Compound; Functional; Density [g/cm³]
lanthanum silicon titanium oxide glass (Si/(La+Si+Ti) = 0.35, Ti/(La+Si+Ti) = 0.18); an ML model of a learned potential; 4.72
As-Se-Sb glass (35 at.% Se and 21 at.% Sb, balance As); an ML model of a learned potential; 4.87
SiAlScON glass (27.7 at.% Si, 9.6 at.% Al, 1.2 at.% Sc, 41.2 at.% O and 20.3 at.% N); an ML model of a learned potential; 2.69
Te-In-Si glass (7 at.% In and 4 at.% Si, balance Te); an ML model of a learned potential; 5.67